Rough figures, taken from calculations and perturbed at random.

In approximate r²SCAN, the ΔE relative to the closest pair (lowest found, q = +1, d = 3.56 Å) associated with a Cl–La defect pair (Cl_O–La_Al) in sapphire (Al₂O₃) is 0.7 eV.
This section concerns a Sr–vacancy defect pair (Sr_Zr–V_O) in monoclinic ZrO₂, whose ΔE relative to the closest pair (lowest found, q = 0, d = 3.75 Å) in approximate r²SCAN is about 1.19 eV.
In approximate r²SCAN, the ΔE relative to the closest pair (lowest found, q = -1, d = 4.52 Å) associated with Ga on Si's site next to Sn on Si's site in diamond cubic Si (Fd-3m) is -0.18 eV.
The ΔE relative to the closest pair (lowest found, q = 0, d = 4.81 Å) that approximate r²SCAN assigns to a Cl–Ta defect pair (Cl_Se–Ta_W) in 2H-WSe₂ (#194) is 0.66 eV.
Note on an Al–C defect pair (Al_Zr–C_O) in monoclinic ZrO₂: ΔE relative to the closest pair (lowest found, q = -3, d = 4.4 Å) with approximate r²SCAN is -0.1 eV.
When a F–Mg defect pair (F_O–Mg_Ti) in rutile TiO₂ (#136) (remark: sensitive to the host's soft mode) is treated with approximate r²SCAN, the ΔE relative to the closest pair (lowest found, q = -1, d = 4.08 Å) is 0.3 eV.
The entry for a F–Mg defect pair (F_N–Mg_Ga) in GaN records the approximate r²SCAN ΔE relative to the closest pair (lowest found, q = +1, d = 3.23 Å) as 0.40 eV.
The short answer is that the approximate r²SCAN ΔE relative to the closest pair (lowest found, q = +2, d = 4.55 Å) for F on O's site next to Sn on In's site in bixbyite In2O3 (Ia-3) is -0.12 eV.
Turning to F on O's site next to La on Hf's site in monoclinic HfO2 (P21/c), the approximate r²SCAN ΔE relative to the closest pair (lowest found, q = 0, d = 3.73 Å) amounts to about 0.60 eV.
Turning to a Ga–N defect pair (Ga_Si–N_O) in alpha-quartz SiO₂, the approximate r²SCAN ΔE relative to the closest pair (lowest found, q = -2, d = 3.53 Å) amounts to about -0.69 eV.
Next is an Al–vacancy defect pair (Al_Zr–V_O) in monoclinic ZrO₂, where approximate r²SCAN puts the ΔE relative to the closest pair (lowest found, q = +1, d = 4.91 Å) at 0.73 eV.
The approximate r²SCAN value of the ΔE relative to the closest pair (lowest found, q = -2, d = 3.23 Å) for a C–Cd defect pair (C_N–Cd_Ga) in GaN is -0.6 eV.
Approximate r²SCAN ΔE relative to the closest pair (lowest found, q = +4, d = 4.57 Å) for a vacancy–vacancy defect pair (V_O–V_O) in cubic Y₂O₃: -0.53 eV.
In the approximate r²SCAN description of a P–P defect pair (P_Ge–P_Ge) in zinc-blende SiGe (ordered alloy phase) (remark: P_Ge–P_Ge can rearrange into a lower defect), the ΔE relative to the closest pair (lowest found, q = +2, d = 5.55 Å) is -0.1 eV.
At the approximate r²SCAN level, the ΔE relative to the closest pair (lowest found, q = +2, d = 5.45 Å) for a S–Te defect pair (S_P–Te_P) in GaP is about -0.2 eV.
Evaluating the ΔE relative to the closest pair (lowest found, q = 0, d = 4.81 Å) for a F–Sc defect pair (F_O–Sc_Hf) in monoclinic HfZrO₄ (#7, ordered alloy phase) with approximate r²SCAN gives about 0.38 eV.
Note on a Si–vacancy defect pair (Si_Al–V_Al) in rhombohedral LaAlO₃ (#167): ΔE relative to the closest pair (lowest found, q = -2, d = 5.36 Å) with approximate r²SCAN is about 0.48 eV.
